ML-r2SCAN meta-GGA predicts that the Va_Ge[0] defect in BaNiSnGe2 in I4mm (Ge-rich) has an energy of formation of 1.1 eV.

ML-r²SCAN+U predicts that the Va_O[0] defect in SrLa2MnO6 in C2/c (O-rich) has an energy of formation of 3.5 eV.

ML-r2SCAN meta-GGA gives the Va_C[0] defect in Zr2Mo21C6 in Amm2 (C-rich) an energy of formation of 1.3 eV.

ML-r2SCAN meta-GGA predicts that the Va_Sr[0] defect in Sr2Au4Sn3Ge in P-4m2 (Sr-rich) has an energy of formation of 3.6 eV.

ML-r²SCAN+rVV10 predicts that the Va_Sc[0] defect in K2NaScF6 in Fm-3m (Sc-rich) has an energy of formation of 16.5 eV.

ML-r2SCAN meta-GGA gives the Va_Ir[0] defect in Ba2IrSi in R3m (Ir-rich) an energy of formation of 1.5 eV.

ML-r2SCAN meta-GGA gives a neutral O vacancy in MgPtTeO6 in P42nm (O-rich) an energy of formation of 2.6 eV.

ML-r2SCAN meta-GGA gives the Va_Se[0] defect in Ca2YMgSe4 in P2/m (Se-rich) an energy of formation of 4.8 eV.

ML-r2SCAN meta-GGA gives a neutral Yb vacancy in YbCa2Pd2Pt7 in R-3m (Yb-rich) an energy of formation of 4.1 eV.

ML-r²SCAN+U predicts that the Va_S[0] defect in BaMg7S12 in Im-3 (S-rich) has an energy of formation of 0.6 eV.

ML-r2SCAN meta-GGA predicts that a neutral In vacancy in Er2InS in P63/mmc (In-rich) has an energy of formation of 2.5 eV.

ML-r²SCAN+rVV10 predicts that the Va_In[0] defect in In4TlS3 in I4/mmm (In-rich) has an energy of formation of -0.1 eV.

ML-r2SCAN meta-GGA gives a neutral Sn vacancy in CaPd2Sn10 in Fmmm (Sn-rich) an energy of formation of 0.2 eV.

ML-r2SCAN meta-GGA gives the Va_Mg[0] defect in K6Mg4Be10SiAs10 in P2_12_12 (Mg-rich) an energy of formation of 1.6 eV.

ML-r2SCAN meta-GGA predicts that the Va_Mn[0] defect in TiMn2Ag in P4/mmm (Mn-rich) has an energy of formation of 1.4 eV.

ML-r2SCAN meta-GGA gives the Va_N[0] defect in TiNbN2 in P6_3/mmc (N-rich) an energy of formation of 2.3 eV.